InBi on an AlGaN2 (10-10) substrate by ML-r2SCAN with HSE06 band edges (remark: this method failed a lab check) => Schottky barrier to the conduction band 1.92 eV
Mg3P2O8 (011) (P2_1/c)/SrGeTeO6 (11-20) (P312) stack, fit 2 by ML-r2SCAN+rVV10 with HSE06 band edges => VBO (Mg3P2O8 − SrGeTeO6) 0.57 eV
SrAl9ZrO15(BO3) in P4/mmm, tetragonal, (112)-oriented surface by ML-DFT-r2SCAN => E_vac − E_VBM 6.08 eV
CrMn2C in Cmcm, Cr migration by the vacancy mechanism, path: the easiest by ML-r2SCAN on a learned potential's paths => barrier height for migration 1.84 eV